Estimated by a model fitted to DFT

According to surrogate r²SCAN+rVV10, Cu3Al(001) [Pmmn]/YP(100) [Fm-3m] has an ideal work of separation of 1.99 J/m².

At the surrogate r²SCAN+rVV10 level, BaMoO3(110) [Pm-3m]/CuAlSe2(101) [I-42d] (remark: this method failed a lab check: work of separation) shows an ideal work of separation of 0.86 J/m².

According to surrogate r²SCAN+rVV10, FePt(101) [P4/mmm]/PaIr3(110) [Pm-3m] has an ideal work of separation of 3.95 J/m².

At the surrogate r²SCAN+rVV10 level, Rh(001) on a VSi-terminated V3Si(001) (A15 structure) substrate (remark: this method has passed no lab check, and failed one on pairs that react) shows an ideal work of separation of 5.82 J/m².

According to surrogate r²SCAN+rVV10, KH(100) [Fm-3m]/SrZrO3(100) [Pm-3m] has an ideal work of separation of 1.56 J/m².

At the surrogate r²SCAN+rVV10 level, NdSb(100) [Fm-3m]/VN(100) [Fm-3m] shows an ideal work of separation of 1.22 J/m².

According to surrogate r²SCAN+rVV10, Fm-3m HfO2(110) on F-43m CdSe(110) has an ideal work of separation of 0.72 J/m².

At the surrogate r²SCAN+rVV10 level, Co(0001) on a K-terminated KMgF3(001) (cubic perovskite structure) substrate (remark: this method failed a lab check: a work of adhesion's change between two substrates) shows an ideal work of separation of 0.34 J/m².

At the surrogate r²SCAN+rVV10 level, CoAl(110) [Pm-3m]/Si(110) [Fd-3m] (remark: this method failed a lab check: work of separation) shows an ideal work of separation of 3.31 J/m².

According to surrogate r²SCAN+rVV10, Ti5Si4(001) [P41212]/Li2ZrF6(10-10) [P-31m] (remark: this method failed a lab check: work of separation) has an ideal work of separation of 0.91 J/m².

At the surrogate r²SCAN+rVV10 level, P3121 BiPO4(0001) on P-3m1 La2O3(0001) shows an ideal work of separation of 1.01 J/m².

According to surrogate r²SCAN+rVV10, BN(110) [F-43m]/GeS(100) [Pnma] has an ideal work of separation of 0.39 J/m².

At the surrogate r²SCAN+rVV10 level, FeSi(110) [P213]/CdTe(110) [F-43m] shows an ideal work of separation of 1.56 J/m².

According to surrogate r²SCAN+rVV10, Pm-3n Mo3Ge(110) on P4/mbm KAlF4(001) (remark: this method failed a lab check: work of separation) has an ideal work of separation of 0.31 J/m².

At the surrogate r²SCAN+rVV10 level, La4Ti3O12(01-12) [R-3]/LaAlO3(10-11) [R-3c] shows an ideal work of separation of 2.09 J/m².

According to surrogate r²SCAN+rVV10, BaS3(100) [P-421m]/ThCu2P2(0001) [P-3m1] has an ideal work of separation of 0.78 J/m².

At the surrogate r²SCAN+rVV10 level, P63/mmc Mg(0001) on Pnnm CrB4(001) shows an ideal work of separation of 2.4 J/m².

At the surrogate r²SCAN+rVV10 level, P4/nmm AgLaOS(001) on Pm-3m TlCl(100) shows an ideal work of separation of 0.78 J/m².

At the surrogate r²SCAN+rVV10 level, TiW(100) [Fd-3m] [bcc (100)]/Ti2AlN(10-10) [P63/mmc] shows an ideal work of separation of 2.27 J/m².

According to surrogate r²SCAN+rVV10, Pt3Ge(112) [I4/mcm]/Ir(110) [Fm-3m] has an ideal work of separation of 4.37 J/m².

According to surrogate r²SCAN+rVV10, Rb2HgO2(101) [I4/mmm]/Ge(110) [Fd-3m] has an ideal work of separation of 0.47 J/m².

At the surrogate r²SCAN+rVV10 level, LaNi2(111) [Fd-3m]/ScSi(001) [Cmcm] shows an ideal work of separation of 2.05 J/m².

According to surrogate r²SCAN+rVV10, Au(111) on a MoB2(01−12) (rhombohedral MoB2 structure) substrate (remark: this method has passed no lab check, and failed one on pairs that react) has an ideal work of separation of 2.83 J/m².

At the surrogate r²SCAN+rVV10 level, Ru5Si3(010) [Pbam]/AgScO2(01-12) [R-3m] (remark: this method failed a lab check: work of separation) shows an ideal work of separation of 1.61 J/m².